A fitted model's guesses for possibly hypothetical materials (not calculations)

* Ga7FeO12 (P-1, triclinic), (110)-oriented surface: ML-RPBE adsorption energy of OH by RPBE 1.72 eV
* LiSn2P3 (Cc, monoclinic), (010)-oriented surface: ML-DFT-r2SCAN adsorption energy of C by r2SCAN 3.40 eV